Surrogate-model predictions

* wurtzite GaN (space group P63mc), F on N's site next to interstitial Na: ML-HSE binding energy E_b for neutral pair from neutral constituents (positive if bound) 0.44 eV
* 4H-SiC, Sb-vacancy pair (Sb_Si–V_Si): estimated HSE binding energy E_b for (Sb_Si–V_Si)′ from Sb_Si• + V_Si′′ (positive if bound) 1.29 eV
* ferroelectric orthorhombic HfO2, Lu-Mg pair (Lu_Hf–Mg_Hf): ML-estimated HSE binding energy E_b for neutral pair from neutral constituents (positive if bound) 1.04 eV
* monoclinic ZrO2 (space group P21/c), C on O's site next to Mn on Zr's site: surrogate HSE binding energy E_b for (C_O–Mn_Zr)′′′ from C_O′′ + Mn_Zr′ (positive if bound) 0.01 eV
* monoclinic ordered Hf0.5Zr0.5O2 (space group Pc, #7), C-In pair (C_O–In_Hf), ordered alloy: ML-predicted HSE binding energy E_b for Fermi level at the conduction band minimum (positive if bound) -0.19 eV
* alpha-Al2O3 (space group R-3c, #167), Be-C pair (Be_Al–C_O): ML-estimated HSE binding energy E_b for neutral pair from neutral constituents (positive if bound) 2.75 eV
* zinc-blende BAs, Mg-Si pair (Mg_B–Si_As): ML-predicted HSE binding energy E_b for (Mg_B–Si_As)× from Mg_B′ + Si_As′ + 2 h⁺ (positive if bound) 0.08 eV
* α-quartz SiO2 (space group P3_221, #154), Na-Li pair (Na_Si–Li_i): ML-predicted HSE binding energy E_b for neutral pair from neutral constituents (positive if bound) 7.71 eV
* h-BN (space group P63/mmc), Na on B's site next to Si on B's site: surrogate HSE binding energy E_b for (Na_B–Si_B)• from Na_B× + Si_B• (positive if bound) 1.09 eV